Machine-learned estimates follow: all values approximate what the named method would give, and none is a calculation or measurement. Some random noise has been added.

Applied to an interstitial Zr atom trapped by the vacancy-centred BeV cluster in germanium, ML-HSE06 gives the interstitial detachment energy (cost of moving the added interstitial far from the cluster, all species neutral) as about 3.1 eV.
The dopant segregation energy (best interface site relative to the semiconductor interior, negative if the interface is preferred) obtained with ML-r2SCAN for the Si_Ge substitutional defect in the interfacial region of amorphous Ho0.7Si0.3O1.41N0.16/Ge(001) (remark: an idealized interface; a learned potential made the glass) is -1.5 eV.
Q: What is the ML-r2SCAN+rVV10 film-substrate work of separation (including relaxation, with the impurity remaining on the surface where it is more stable) for a layer of W(110) on a substrate of B-ended ScB2(11-21) (aluminium diboride structure) with N impurities at 1.2e15 cm⁻² sandwiched between them (remark: this method has passed no lab check, and failed one on pairs that react)? A: 3.35 J/m².
The capture energy (drop in energy on adding one neutral interstitial to the neutral cluster) that ML-HSE06 assigns to a single Mn interstitial added to a cluster of one B substituted next to a vacancy in Si is 3.9 eV.
Entry for the Nb(110)/Zr-ended CaZrO3(010) (orthorhombic perovskite structure) stack with H impurities at 1.3e15 cm⁻² between the layers (remark: this method failed a lab check: a work of adhesion's change between two substrates): ML-r2SCAN+rVV10 relaxed work of adhesion = about 1.26 J/m².
